According to ML-r2SCAN with HSE06's shift, amorphous Si32Se63S5 (remark: a learned potential made the glass; this method failed a lab check) has an estimated optical band gap Eg from the Tauc plot of 2.58 eV. According to ML-r2SCAN+rVV10 with HSE06 band edges, a Na vacancy defect in orthorhombic KNaTe (Pnma, no. 62) (remark: further charges may be stable) has a (0/-1) CTL above the VBM of 0.70 eV. According to ML-r2SCAN+rVV10, 2L-WNa2S4 (remark: this method failed a lab check) has a separation energy per unit area of 0.220 J m⁻². According to ML-r2SCAN+rVV10 with HSE06 band edges, Pm-3m KMnF3(100) with an I4/mmm BaO2(001) overlayer has a valence-band offset (BaO2 minus KMnF3) of 0.21 eV. At the ML-r²SCAN level, amorphous Bi57Ti43 oxynitride with 10% N (remark: a learned potential made the glass) shows a total dielectric constant (electronic + ionic) of 30.3. According to ML-r2SCAN+U, monoclinic Fe3La3O24ScYb9 (P2_1, no. 4) has a compression modulus of 160 GPa. According to ML-HSE06, rhombohedral B3CsF12Mg (R3c, no. 161) has a clamped-ion dielectric permittivity ε(∞) of 1.86. According to ML-r2SCAN+rVV10, the P-4m2 InGaSb2(100) [zincblende (110)]/Fm-3m Li3Sb(110) interface (remark: this method failed a lab check) has a work of separation per unit area of 1.18 J m⁻². At the ML-r²SCAN level, the (11-21) surface of hexagonal Bi3KN2 (P6/mmm, no. 191) shows a specific surface energy of 0.13 J m⁻². At the ML-r²SCAN level, La3ScO6 (R-3) shows a total (electronic + ionic) dielectric constant of 17.6. At the ML-RPBE level, the (100) surface of monoclinic PdPtY2 (P2_1/m, no. 11) shows a nitrogen adsorption energy calculated with the RPBE functional of -0.20 eV. At the ML-r²SCAN level, IrAu2Ga2 (P4/nmm) shows a compression modulus of 152 GPa.